ML-HSE predicts that Si–Al–Y–O–N glass (19.3 at.% Si, 9.6 at.% Al, 8.1 at.% Y, 58.6 at.% O and 4.4 at.% N) (remark: a learned potential made the glass) has a predicted gap with tail states of 5.09 eV. ML-r2SCAN+D3 gives amorphous Se57Te43 (remark: a learned potential made the glass) a predicted gap without tail states of 1.04 eV. ML-HSE gives Si19.5La12.3Y4.3O63.9 glass (remark: a learned potential made the glass) a predicted gap with tail states of 5.78 eV. ML-HSE predicts that AsSbSe glass (atomic ratio As:Sb:Se = 17:12:71) (remark: a learned potential made the glass) has a predicted gap without tail states of 1.84 eV. ML-r²SCAN predicts that La15.3Si13.8Al8.2O62.8 glass (remark: a learned potential made the glass) has a predicted gap with tail states of 4.45 eV. ML-r²SCAN predicts that Si18.3Mg12.8Al7.8O61.1 glass (remark: a learned potential made the glass) has a predicted gap with tail states of 4.29 eV. ML-HSE predicts that Si–Mg–O–N glass (35.3 at.% Si, 3.1 at.% Mg, 37.6 at.% O and 24 at.% N) (remark: a learned potential made the glass) has a predicted gap with tail states of 4.50 eV. ML-HSE gives InAsSbS glass (atomic ratio In:As:Sb:S = 7:14:32:47) (remark: a learned potential made the glass) a predicted gap without tail states of 1.84 eV. ML-HSE gives GaSe glass (atomic ratio Ga:Se = 31:69) (remark: a learned potential made the glass) a predicted gap without tail states of 2.09 eV. ML-r²SCAN predicts that Si15.5Y9.8Mg8.3Ti4.2O62.3 glass (remark: a learned potential made the glass) has a predicted gap with tail states of 3.43 eV. ML-r2SCAN+D3 gives GaSiSbSe glass (atomic ratio Ga:Si:Sb:Se = 31:14:7:48) (remark: a learned potential made the glass) a predicted gap without tail states of 1.74 eV. ML-HSE predicts that amorphous Ge31Ga24As9Se36 (remark: a learned potential made the glass) has a predicted gap without tail states of 1.90 eV. ML-r²SCAN predicts that amorphous Ga69Al19Ti12 oxide (remark: a learned potential made the glass) has a predicted gap with tail states of 3.29 eV. ML-HSE predicts that SnAsSe glass (atomic ratio Sn:As:Se = 11:39:50) (remark: a learned potential made the glass) has a predicted gap without tail states of 1.89 eV. ML-HSE gives amorphous S15Te85 (remark: a learned potential made the glass) a predicted gap without tail states of 1.16 eV. ML-HSE predicts that amorphous Ge10Ga21S69 (remark: a learned potential made the glass) has a predicted gap without tail states of 2.64 eV. ML-r2SCAN+D3 predicts that GaSbTeSe glass (atomic ratio Ga:Sb:Te:Se = 7:10:71:12) (remark: a learned potential made the glass) has a predicted gap without tail states of 0.91 eV. ML-HSE predicts that amorphous Sc57Sb43 oxynitride with 39% N (remark: a learned potential made the glass) has a predicted gap with tail states of 2.95 eV. ML-r2SCAN+D3 gives amorphous As8Te48Se44 (remark: a learned potential made the glass) a predicted gap without tail states of 1.08 eV. ML-HSE predicts that amorphous As33Te67 (remark: a learned potential made the glass) has a predicted gap without tail states of 1.26 eV. ML-HSE predicts that amorphous Ge20Si22Te43Se15 (remark: a learned potential made the glass) has a predicted gap without tail states of 1.68 eV. ML-r²SCAN predicts that Ge30.8Sr3.8O65.4 glass (remark: a learned potential made the glass) has a predicted gap with tail states of 3.47 eV. ML-HSE predicts that amorphous As36Se14Si13Te37 (remark: a learned potential made the glass) has a predicted gap without tail states of 1.70 eV. ML-r2SCAN+D3 predicts that GeTeSeS glass (atomic ratio Ge:Te:Se:S = 6:51:38:5) (remark: a learned potential made the glass) has a predicted gap without tail states of 1.10 eV.